Machine-learning estimates, not calculations

Crystal	Case	Method	Stabilization energy of the pair in C_Hf(-2) + Nb_Hf(-1) → C_Hf–Nb_Hf(-3) [eV]
monoclinic HfO2	nearest-neighbour configuration of C occupying one Hf site and the Nb_Hf substitutional defect	ML-predicted HSE06	0.38